{"formula": "monoclinic Co7 Ni7 Zr12", "sg": "Pm, #6", "xc": "ML-r²SCAN", "formation energy [eV atom⁻¹]": -0.30}
{"formula": "orthorhombic Bi2 Mg1 Se4", "sg": "Imma, #74", "xc": "ML-r²SCAN+rVV10", "formation energy [eV atom⁻¹]": -0.68}
{"formula": "rhombohedral Hg3 In2 Pt8 Tm1", "sg": "R3m, #160", "xc": "ML-r²SCAN", "formation energy [eV atom⁻¹]": -0.48}
{"formula": "triclinic As2 K2 Mg1 O10 W1", "sg": "P1, #1", "xc": "ML-r²SCAN", "formation energy [eV atom⁻¹]": -2.05}
{"formula": "rhombohedral V12 Zn1", "sg": "R-3m, #166", "xc": "ML-r²SCAN", "formation energy [eV atom⁻¹]": 0.06}
{"formula": "hexagonal Sb2 Ti3 Zn3", "sg": "P-62m, #189", "xc": "ML-r²SCAN", "formation energy [eV atom⁻¹]": -0.29}
{"formula": "monoclinic Fe1 Na1 Nb1 Se3", "sg": "P21/m, #11", "xc": "ML-r²SCAN", "formation energy [eV atom⁻¹]": -0.92}
{"formula": "tetragonal Cl2 F2 In1 Rb1", "sg": "I4mm, #107", "xc": "ML-r²SCAN", "formation energy [eV atom⁻¹]": -2.35}
{"formula": "monoclinic Ca8 Nb16 O31", "sg": "Pm, #6", "xc": "ML-r²SCAN", "formation energy [eV atom⁻¹]": -2.85}
{"formula": "monoclinic Bi1 K3 O1", "sg": "Cm, #8", "xc": "ML-r²SCAN+rVV10", "formation energy [eV atom⁻¹]": -1.00}
{"formula": "tetragonal Al1 Ir5 Mg2 Si2", "sg": "P4/mbm, #127", "xc": "ML-r²SCAN", "formation energy [eV atom⁻¹]": -0.74}
{"formula": "monoclinic Cu4 Ga2 La1 Y2", "sg": "C2/m, #12", "xc": "ML-r²SCAN", "formation energy [eV atom⁻¹]": -0.39}
{"formula": "tetragonal Cu2 Hf2 Sn1", "sg": "P4/mbm, #127", "xc": "ML-r²SCAN+rVV10", "formation energy [eV atom⁻¹]": -0.29}
{"formula": "monoclinic Ba2 Bi2 Cl1 O12 V3", "sg": "Cm, #8", "xc": "ML-r²SCAN", "formation energy [eV atom⁻¹]": -2.50}
{"formula": "triclinic C5H11N2O3V", "sg": "P-1, #2", "xc": "ML-r²SCAN+rVV10", "formation energy [eV atom⁻¹]": -0.53}
{"formula": "rhombohedral F18 Na1 Te3", "sg": "R-3, #148", "xc": "ML-r²SCAN+rVV10", "formation energy [eV atom⁻¹]": -2.18}
{"formula": "orthorhombic Li1 N3 Ni2 Sr3", "sg": "Cccm, #66", "xc": "ML-r²SCAN", "formation energy [eV atom⁻¹]": -0.64}
{"formula": "Si6MgGa6", "sg": "Immm", "xc": "ML-r²SCAN", "formation energy [eV atom⁻¹]": 0.07}
{"formula": "trigonal C14H10O4N2", "sg": "P321, #150", "xc": "ML-r²SCAN+rVV10", "formation energy [eV atom⁻¹]": -0.19}
{"formula": "hexagonal K2 Pd9 Y1", "sg": "P63/mmc, #194", "xc": "ML-r²SCAN", "formation energy [eV atom⁻¹]": -0.27}
{"formula": "triclinic Cs1 H8 K1 N4 Na1 Rb1", "sg": "P-1, #2", "xc": "ML-r²SCAN+rVV10", "formation energy [eV atom⁻¹]": -0.43}
{"formula": "rhombohedral Mn3 Ru1 S6", "sg": "R-3, #148", "xc": "ML-r²SCAN", "formation energy [eV atom⁻¹]": -0.78}
{"formula": "cubic B3 O6 Sb1", "sg": "P213, #198", "xc": "ML-r²SCAN", "formation energy [eV atom⁻¹]": -2.24}
{"formula": "orthorhombic YbAlO3", "xc": "ML-HSE06", "formation energy [eV atom⁻¹]": -3.33}